Learned estimates of DFT results (not first-principles results):

Formula & Symmetry & Functional & Speed of sound (transverse waves) [km s⁻¹] \\
\hline
Ca2BeCu3Sb4 & P-4m2 & ML-r²SCAN+rVV10 & 2.0 \\
intermetallic HfAlRuIr & F$\bar{4}$3m & ML-r²SCAN & 3.1 \\
Ba$_3$BrCoF$_4$O$_4$Ru & P$\bar{1}$ & ML-r²SCAN & 2.3 \\
intermetallic TaZr$_2$Ga & Pmmn & ML-r²SCAN & 2.2 \\